# Approximate values from a learned model for possibly hypothetical materials

## CaPa₃Fe₂Ge₅ (P2/m), neutral Vac_Ca, Ca-rich
ML-r2SCAN meta-GGA results
formation enthalpy: 2.8 eV

## Sr₂RhRuO₆ (I4/m), neutral Vac_O, O-rich
ML-r2SCAN meta-GGA results
formation enthalpy: 3.4 eV

## Y₂Sc₄SiS₅ (Cmmm), neutral Vac_S, S-rich
ML-r2SCAN+rVV10 results
formation enthalpy: 4.6 eV

## Al₂GeTe (I-42d), neutral Vac_Te, Te-rich
ML-r2SCAN meta-GGA results
formation enthalpy: 4.0 eV

## Na₂Au₂ThSe₄ (C2/m), neutral Vac_Au, Au-rich
ML-r2SCAN meta-GGA results
formation enthalpy: 0.6 eV

## Cu₂TiTe₃ (C2/m), neutral Vac_Cu, Cu-rich
ML-r2SCAN+rVV10 results
formation enthalpy: 0.1 eV

## In₄Ga₅ (I4/mmm), neutral Vac_Ga, Ga-rich
ML-r2SCAN meta-GGA results
formation enthalpy: 0.0 eV

## Sr₂Pt₃Ge₂ (Cmcm), neutral Vac_Sr, Sr-rich
ML-r2SCAN meta-GGA results
formation enthalpy: 2.9 eV

## SmY₇O₁₂ (I2₁2₁2₁), neutral Vac_Y, Y-rich
ML-r2SCAN meta-GGA results
formation enthalpy: 13.9 eV

## I₂F₅ (P-1), neutral Vac_F, F-rich
ML-r2SCAN meta-GGA results
formation enthalpy: 2.2 eV

## Ge2TaO6 (P1), neutral O vacancy, O-rich
ML-r2SCAN meta-GGA results
formation enthalpy: 3.0 eV

## Hf₄SiN₂ (C2/m), neutral Vac_N, N-rich
ML-r2SCAN meta-GGA results
formation enthalpy: 3.9 eV